| Compound | Symmetry | Method | Remark | Result |
|---|---|---|---|---|
| amorphous La67Al21Hf12 oxide | - | ML-DFT (r2SCAN) | a learned potential made the glass | static dielectric constant 22.1 |
| Ti2CuAl4Ge(011) slab | Cmmm, no. 65 | ML-DFT (PBEsol) | - | work function 4.29 eV |